crystal, space group, theory, remark, result
ZnNaP3O9, "Pbcm, no. 57", ML-r²SCAN, -, band gap pressure coefficient 41 meV/GPa
Au2SrO2, "I41/amd, no. 141", ML-r²SCAN+rVV10, -, in-plane (ab) electron effective mass 0.42 m_0
CaSr2Si2O7, "P-421m, no. 113", ML-r²SCAN shifted to the HSE06 gap, -, direct contribution to the absorption coefficient at 589 nm 0.0 per μm
RuCu8As7O32, "Cmm2, no. 35", ML-r²SCAN+U+rVV10, -, energy of the lowest non-ferromagnetic order relative to the ferromagnetic state -8 meV per magnetic atom
Cu5Pd2Si, "Pbam, no. 55", ML-r²SCAN, -, spectral position of the reflectivity minimum 476 nm
Be2SrAs2, "R3m, no. 160", ML-r²SCAN, -, predicted aV (lowest direct gap) 0.59 eV
CaSbPO6, P-31c, ML-r²SCAN, -, elastic anisotropy (universal index) 1.12
Zr3U2CdGa6O22, Pa-3, ML-r²SCAN, -, D_calc 6.63 g/cc
AuPd2Ga5Mg3Ca, "R-3m, no. 166", ML-r²SCAN, -, solar absorptance of an opaque sample 31.5 %
Pd6In2Al9Mg2La, "P3m1, no. 156", ML-r²SCAN, -, imaginary part of the interband dielectric function at 0.5 eV 79
ScRh5, Ibam, ML-r²SCAN, -, maximum ρλ over the transport axes 11.7 ×10⁻¹⁶ Ω m²
GaIr2La6, "Immm, no. 71", ML-r²SCAN, -, maximum ρλ over the transport axes 39.0 ×10⁻¹⁶ Ω m²
Fe12Mo7Hf, "Cm, no. 8", ML-r²SCAN, -, D_calc 9.5 g/cc
Al4MgSiP6, "Cm, no. 8", ML-r²SCAN shifted to the HSE06 gap, -, optical birefringence at 589 nm 0.028
Ga2TlRbCl8, "R-3, no. 148", ML-r²SCAN+rVV10, -, electron effective mass along c 0.85 m_0
PtSe2, P-3m1, ML-r²SCAN+rVV10, -, "ωp,max 1.63 eV"
CdAgSb, "C2/m, no. 12", ML-r²SCAN, -, hyperbolic spectral bandwidth Δ(ħω) 0.000 eV
ZnCa2P2, "Ibam, no. 72", ML-r²SCAN with spin–orbit coupling, -, linear-in-k valence-band spin-splitting parameter 0.0000 eV Å
Cu3NbCeLa5, "R3m, no. 160", ML-r²SCAN, -, unscreened Drude ħω_p 2.41 eV
Pt6Au2Ge, "C2/m, no. 12", ML-r²SCAN, -, imaginary part of the interband dielectric function at 5 eV 6.38
C6H5O3Nb, "P21, no. 4", ML-r²SCAN+rVV10, -, predicted minimum direct band gap 3.14 eV
SnSb4Te7, "P-3m1, no. 164", ML-r²SCAN+rVV10 shifted to the HSE06 gap, -, long-wavelength refractive index 5.58
"P-3m1 PtSe2(0001) on Pnma Ca3AsN(100), fit 4", -, ML-r²SCAN+rVV10 with HSE06 band edges, this method failed a lab check, p-type Schottky barrier height 0.04 eV
Al2AgCu4Fe, "P4/mmm, no. 123", ML-r²SCAN, -, imaginary part of the interband dielectric function at 1 eV 28.3